Machine-learning estimates (not simulated directly).

triclinic CdInAlTeSe3 (space group P1) was studied in ML-r2SCAN+rVV10, where its estimated least direct gap equals 1.77 eV. rhombohedral Y8BTe3O4 (space group R-3m) was studied in ML-r2SCAN, where its Debye temperature equals 377 K.